Estimates only: a machine-learned model predicted what each named method would give, and no value below is a calculation or measurement. Some random noise has been added.

With ML-predicted DFT-HSE06, the binding energy (positive if they attract) (between neutral defects) for the molybdenum–arsenic complex (Mo_i–As_O) in rutile TiO2 (No. 136) is about 1.7 eV.
The ML-predicted DFT-r2SCAN data give the dopant segregation energy for substitutional B on the Si site at the interface that Si(110) forms with V3Sn (relaxed from COD 1540204) (remark: an idealized interface) as about -1.4 eV.
In the ML-predicted DFT-r2SCAN description of the Pt(111)-on-InTaO4(-111) (wolframite type) interface carrying 6.3e14 atoms/cm² of C (remark: not checked against measurements), the work of separation (relaxed separated slabs minus the joined interface, per unit area, with the impurity on its preferred side) is 0.83 J/m2.
Q: What is the ML-predicted DFT-HSE06 pair binding energy (positive = bound) for neutral pair from neutral constituents for Y on Si's site next to interstitial H in zinc-blende SiGe (F-43m, an ordered alloy)? A: 2.3 eV.
Within ML-predicted r2SCAN+rVV10, the impurity-modified work of separation for the interface between W(110) and TaN-terminated TaN(10-11) (tungsten carbide structure) containing Mg at a coverage of 0.42 ML (remark: this method has passed no lab check, and failed one on pairs that react) comes to 2.9 J/m2.
For the Te_Si substitutional defect at the Ti/SiGe(001) interface (remark: an idealized interface), the interfacial segregation energy (energy at the preferred interface site, taking the semiconductor interior as zero) expected from ML-predicted DFT-r2SCAN is -2.0 eV.
